Li6La2Mg in R-3m | ML-r2SCAN, from the Fermi surface | mean plasma frequency 2.51 eV
ordered Al0.5In0.5SnH2O4 in C2/m, #12 | ML-r2SCAN+rVV10 | formation energy -1.71 eV/atom
ordered Sr0.5Ca0.5P in P-62m, #189, O-on-P substitution (O(P)) | ML-r2SCAN+rVV10 with HSE06 band edges (remark: further charges may be stable) | transition level above valence band (0/-1) 0.22 eV
lithium niobite (LiNbO2) | ML-r2SCAN | electronic permittivity 8.4
non-crystalline Ta2O5/La2O3-doped HfO2 (10.2 mol% Ta2O5 and 2.8 mol% La2O3) | ML-r2SCAN+rVV10 (remark: a learned potential made the glass) | density 9.08 g/cm³
amorphous Nb82Hf18 oxide | ML-r2SCAN+rVV10 (remark: a learned potential made the glass) | density 4.90 g/cm³
ordered Ga0.75Al0.25N in Pm, #6, Hf-on-Al substitution (Hf(Al)) | ML-HSE06 (remark: further charges may be stable) | transition level above valence band (+1/0) 3.73 eV
InxGa1−xAs (x = 0.5)–GaAs1−xSbx (x = 0.6875) heterointerface on a (110) ZnSe0.5625Te0.4375 substrate | ML-HSE06 with spin–orbit coupling (remark: this method failed a lab check) | electron barrier from the first layer into the second 0.61 eV
Sr2Mg3S5 in Cmcm, #63, Sr/Mg site exchange, charge: 0 | ML-r2SCAN+rVV10 | energy to exchange two nearby atoms 1.10 eV
SrAl2Si2Bi2O9 in C2/c | ML-r2SCAN | shear modulus 34.9 GPa
non-crystalline Si0.73La0.27O1.73N0.09 | ML-r2SCAN with HSE06's shift (remark: a learned potential made the glass; this method failed a lab check) | estimated Tauc gap 6.02 eV
AlNb3(AsO4)6 in R3, #146 | ML-r2SCAN | hole mass 15.3 m_e
V2AuB6 in P6/mmm, #191, (0001) facet | ML-r2SCAN | surface energy 1.07 J/m2
non-crystalline Te86Si14 | an ML model of a learned potential | density 5.19 g/cm³
Tl3Au3Ta2S8 in P2/c, #13 | ML-r2SCAN+rVV10 | hole mass 0.95 m_e
BF3 in Cmcm, #63, interstitial H (H(i)), growth conditions most conducive to defect formation | ML-r2SCAN with HSE06 band edges (remark: further charges may be stable) | formation energy with Fermi level in mid gap 1.92 eV